ML estimates for materials that may not exist (not simulated directly):

K3Np9TlPt3O24 (Cmcm) | ML-DFT (r2SCAN) | shear modulus 49 GPa